Within ML-r²SCAN, H₂Ge₃ (P6₃/mmc) is found to have a root-mean-square Fermi velocity of 7.86 ×10⁵ m/s. Cu₅Pd₂ (C2/c) was studied in ML-r²SCAN, where its interband ε2 at 1.25 eV equals 22.0.